{"formula": "Ca2HgN2", "sg": "C2/m", "xc": "ML-DFT (r2SCAN)", "formation energy [eV/atom]": -0.64}
{"formula": "TiMoB4", "sg": "P6/mmm", "xc": "ML-DFT (r2SCAN)", "formation energy [eV/atom]": -0.71}